(HfO₂)₀.₆₃(SiO₂)₀.₃₃(SrO)₀.₀₄ glass by ML-r2SCAN with HSE06's shift (remark: a learned potential made the glass; this method failed a lab check) => estimated Tauc gap energy E_T 5.80 eV
Ba2CdUO6 in R-3 by ML-DFT (r2SCAN) => electronic part of the relative permittivity (ε_el) 4.39
Bi2SeS2 in P-6, at a temperature of 300 K by ML-r2SCAN+rVV10 => phonon thermal conductivity of the isotopically pure crystal 1.50 W/mK
Ta5Si8 in I4/mcm by ML-DFT (r2SCAN) => ΔE_f -0.40 eV per atom
PdI2O6 in bilayer form by ML-r2SCAN+rVV10 (remark: this method failed a lab check) => work of separation 0.803 J/m2
Ag2Zn2SiO5 in P21, temperature: 300 by ML-DFT (r2SCAN) => direction-averaged phonon thermal conductivity of the isotopically pure crystal at 300 K from the Boltzmann transport equation with r2SCAN 1.23 W/mK
TaRuB3 in Imm2 by ML-DFT (r2SCAN) => bulk modulus B_0 312 GPa
Mg2SrZn3P4 in P-3m1, (0001) surface by an ML model of the study of adsorption in HSE06 (starting from r2SCAN's structures) => adsorption energy E_ads of NH3 calculated with the HSE06 hybrid functional -0.82 eV
ML MoSi2N4 on a zirconium silicon sulfide electrode by ML-r2SCAN+rVV10 with HSE06 band edges (remark: this method failed a lab check) => Schottky barrier to the conduction band 1.26 eV
Zr3Al2(201) surface in P4/mbm by ML-DFT (r2SCAN) => vacuum work function 4.00 eV
Y6GeBi3Se2 in C2/m by ML-r2SCAN+rVV10 => estimated band gap 0.00 eV
Sc3FeTe2 in R-3m by ML-DFT (r2SCAN) => intrinsic resistivity at 300 K 73 micro-ohm cm
Zn0.5Cd0.5S/In0.3125Al0.6875As0.1875P0.8125 on AlAs(001) by ML-HSE06 with spin–orbit coupling (remark: this method failed a lab check) => band offset VBM(Zn0.5Cd0.5S) − VBM(In0.3125Al0.6875As0.1875P0.8125) -0.85 eV
Pu8Te in P-62m by ML-DFT (r2SCAN) => intrinsic resistivity at 300 K 134 micro-ohm cm
Ba2Mg3ZnFe2Ge2 in Pmmm by ML-DFT (r2SCAN) => bulk modulus B_0 44.6 GPa
junction between BiAlO3 and BiGa0.5Y0.5O3 on NdGaO3(001) by an ML model of a dielectric-dependent hybrid with spin–orbit coupling (remark: this method failed a lab check) => band offset CBM(BiGa0.5Y0.5O3) − CBM(BiAlO3) 1.13 eV
non-crystalline HfSiInOxNy (Hf:Si:In = 76:18:6, O:N = 58:42) by ML-r2SCAN+rVV10 (remark: a learned potential made the glass) => modulus of elasticity 153 GPa
Sc2MoO5 in Pnma, Mo–Sc exchange defect, charge: 0 by ML-r2SCAN+U => energy required to interchange two atoms on nearby lattice sites 0.79 eV
MnSi on diamond(110) by ML-DFT (r2SCAN) => interfacial energy σ 4.50 J/m2
CsYbF3 in Pm-3m by ML-DFT (r2SCAN) => intraband plasma frequency 0.92 eV
CdSn4Ge3S8 in C2/c by ML-r2SCAN+rVV10 => estimated band gap 0.56 eV
Mg2SeS(100) surface in P4/mmm, from the bulk band edges by ML-hybrid DFT (HSE06) => E_vac − E_VBM 5.83 eV
Co4AlSe8 in F-43m by ML-DFT (r2SCAN) => intraband plasma frequency 1.63 eV
non-crystalline Ge0.39Sb0.16S0.45 by ML-r2SCAN+rVV10 (remark: a learned potential made the glass) => ΔE_f -0.12 eV per atom